Machine-learning estimates, not calculations

A nearest-neighbor pair of S in place of one N atom and a Fe atom occupying an Al site in wurtzite AlN in P63mc was studied in surrogate HSE06, where its binding energy (positive if they attract) (Fermi level at mid-gap) equals 0.6 eV.

Within ML-estimated HSE06, a single Ce atom replacing O in the first coordination shell of Ag substituting for Ce in ceria (CeO2) (remark: shallow levels aren't counted) is found to have a +6/+4 ionization level above the VBM of 0.68 eV.

Substitutional N on the C sublattice next to an O_i interstitial in diamond was studied in ML-predicted HSE06, where its pair binding energy for a Fermi level at mid-gap equals 2.04 eV.

Within ML-HSE06, a Hf atom occupying an Al site next to substitutional Te on the O sublattice in corundum (Al2O3) (remark: shallow levels aren't counted) is found to have a +5/+4 transition level relative to the CBM (downward) of 7.93 eV.

Within surrogate HSE06, the Fe interstitial in charge state +2 in rutile SnO2 is found to have an activation energy for migration of 0.51 eV.

Within ML-estimated HSE06, La on Ga's site next to Mg on Ga's site in beta-Ga2O3 in C2/m (remark: shallow levels aren't counted) is found to have a +1/0 ionization level above the VBM of 0.63 eV.

An oxygen vacancy beside sulfur at an oxygen site in InGaZnO4 in P2/m (an ordered alloy) was studied in ML-estimated HSE06, where its reaction energy gain for S_O(+4) + v_O(+2) → S_O–v_O(+6) equals -1.56 eV.

Within ML-estimated HSE06, the nearest-neighbour pair of C at an interstitial site and a single C atom replacing O in α-quartz SiO2 is found to have a fixed-charge binding energy for C_O(-1) + C_i(-1) → C_O–C_i(-2) of 2.13 eV.

The Sc_Al-Si_Al pair in rhombohedral LaAlO3 was studied in surrogate HSE06, where its energy gain upon Sc_Al(0) + Si_Al(+1) → Sc_Al–Si_Al(+1) equals 0.1 eV.

C replacing a F atom next to a Mn atom occupying a Ca site in α-CaF2 was studied in ML-predicted HSE06, where its binding energy of the neutral pair equals 2.04 eV.

Within ML-predicted HSE06, a nearest-neighbor pair of interstitial Na and an extra, interstitial Co atom in Cu2O in Pn-3m is found to have a binding energy (positive if they attract) (between neutral defects) of 0.75 eV.

Within estimated HSE06, the first-neighbour pair formed by Y substituting for Hf and one Li atom in an interstitial position in ferroelectric orthorhombic HfO2 (remark: shallow levels aren't counted) is found to have a ε(+1/0) referenced to the valence band edge of 0.46 eV.